| Crystal | Space group | Method | ε(0) |
|---|---|---|---|
| PbZrO₃ | #62 | ML-r²SCANh | 94 |
| Gd₃CuO₆ | #2 | ML-r2SCAN meta-GGA | 17.6 |
| SrFe₆CuTe₁₄O₃₃ | #173 | ML-PBEsol+U | 16.8 |
| Zn₃BN₃ | #123 | ML-r2SCAN meta-GGA | 16.6 |
| Bi₂SnO₆ | #33 | ML-r2SCAN meta-GGA | 22.4 |
| Sc₂TeS₂ | #71 | ML-r²SCAN and r²SCAN+rVV10 | 19.8 |
| NaNb₃O₈ | #72 | ML-r2SCAN meta-GGA | 44.0 |
| BiMnO₂F | #9 | ML-r²SCAN+rVV10 and HSE06 | 21.9 |
| RbAg₂AuS₂ | #12 | ML-r²SCAN+rVV10 and PBEsol+U | 8.7 |
| HoAmGeO5 | P21 | ML-r²SCAN and HSE06 | 13.0 |
| Ba₃SiO | #62 | ML-r²SCAN and r²SCAN+rVV10 | 34.3 |
| Rb₂Ca₂Si₃O₉ | #1 | ML-r²SCAN0 | 7.2 |
| Zn₂SnPtN₄ | #7 | ML-r²SCANh | 13.5 |
| ZrPd7W10O36 | P21/c | ML-r²SCAN+U+rVV10 and HSE06 | 17.4 |
| CuCrZrSe₄ | #91 | ML-r²SCAN and r²SCAN+rVV10 | 22.0 |
| Sr₃Ca₃Hf₄Ti₂N₁₂ | #12 | ML-r2SCAN meta-GGA | 91 |
| Rb2ZnTiS4 | Fddd | ML-HSEsol | 7.4 |
| NaCuO | #139 | ML-r2SCAN meta-GGA | 6.29 |
| Pr₁₄YGaCu₁₄O₃₈ | #55 | ML-PBEsol+U | 24.9 |
| Gd(OH)₂Cl | #11 | ML-HSE06 hybrid DFT | 10.2 |
| InPSeS3 | P1 | ML-r²SCAN and r²SCAN+rVV10 | 8.8 |
| Sr₂CuO₂Br | #166 | ML-r2SCAN meta-GGA | 7.2 |
| Dy₃Ag₃As₄ | #220 | ML-r2SCAN meta-GGA | 31.6 |
| Au₄NO₄F₇ | #1 | ML-r²SCAN+rVV10 and HSE06 | 5.48 |